# Machine-learning estimates for known or invented materials (not calculations)

Ta2Pd3Se8 (space group Pbam), W on Ta's site | ML-r2SCAN with HSE06 band edges (remark: further charges may be stable) | (+1/0) defect level above the top of the valence band: 0.98 eV
amorphous Al81La19 oxynitride with 35% N | ML-r2SCAN+rVV10 (remark: a learned potential made the glass) | formation energy per atom (E_form): -2.62 eV atom⁻¹
lithium praseodymium oxide (LiPrO2) (space group P21/c, #14), Cl_O, growth conditions most conducive to defect formation | ML-r2SCAN with HSE06 band edges (remark: further charges may be stable) | defect formation energy with EF halfway between the VBM and CBM: 0.36 eV
Be2MnLi3Cs3Se6(20-1) slab (space group P2/m, #10) | ML-r2SCAN | surface energy: 0.26 J/m^2